crystal, symmetry, case, method, remark, result
ordered Ga₀.₇₅Al₀.₂₅N, Cm, "substitutional Mg on the Ga site (Mg_Ga), growth conditions giving the lowest defect formation energy", ML-r²SCAN with HSE06 band edges, further charges may be stable, formation energy (EF = Eg/2) 0.70 eV
Cu₂PbSiS₄, I4̄2m, interstitial H atom (Hᵢ), "an ML model of the study of a defect (r²SCAN, against HSE06's band edges)", further charges may be stable, ΔHf of the defect at EF = E_VBM + Eg/2 in its most favorable growth limit 1.60 eV
CaMgBe10As4P4, P2/m, "O on P's site, in the growth that favours it most", ML-r²SCAN with HSE06 band edges, further charges may be stable, formation energy (EF = Eg/2) 2.04 eV
ordered In₀.₅Ga₀.₅P, I4̄2d, "P self-interstitial (Pᵢ), growth conditions giving the lowest defect formation energy", ML-r²SCAN with HSE06 band edges, further charges may be stable, formation energy (EF = Eg/2) 3.10 eV
Bi₄Au₃Sm₃, No. 220, "Sc atom occupying a Sm lattice site, under the most favorable growth conditions for the defect", ML-r²SCAN+rVV10 with HSE06 band edges, further charges may be stable, formation energy (EF = Eg/2) 0.31 eV
Ba₂GeO₄, Pnma, "substitutional F on the O site (F_O), growth conditions giving the lowest defect formation energy", ML-r²SCAN with HSE06 band edges, further charges may be stable, formation energy (EF = Eg/2) 0.64 eV
TiO2, Pnma, "interstitial Ti, in the growth that favours it most", ML-r²SCAN with HSE06 band edges, further charges may be stable, formation energy (EF = Eg/2) -2.72 eV
ordered Mg₀.₂₅Cd₀.₇₅Se, P4̄3m, "substitutional Al on the Mg site (Al_Mg), growth conditions giving the lowest defect formation energy", ML-r²SCAN+rVV10 with HSE06 band edges, further charges may be stable, formation energy (EF = Eg/2) -0.66 eV
Ga₂O₃, C2/m, interstitial B atom (Bᵢ), "an ML model of the study of a defect (r²SCAN, against HSE06's band edges)", further charges may be stable, ΔHf of the defect at EF = E_VBM + Eg/2 in its most favorable growth limit 0.05 eV
CaAs₂F₁₂, P1̄, "substitutional S on the F site (S_F), growth conditions giving the lowest defect formation energy", ML-r²SCAN+rVV10 with HSE06 band edges, further charges may be stable, formation energy (EF = Eg/2) 2.04 eV
MgAgSbTe₃, P2₁/m, "missing Mg atom (v_Mg), growth conditions giving the lowest defect formation energy", ML-r²SCAN+rVV10 with HSE06 band edges, further charges may be stable, formation energy (EF = Eg/2) -0.21 eV
Al₁₁O₁₅N, P1, "substitutional Cr on the Al site (Cr_Al), growth conditions giving the lowest defect formation energy", ML-r²SCAN with HSE06 band edges, further charges may be stable, formation energy (EF = Eg/2) 1.25 eV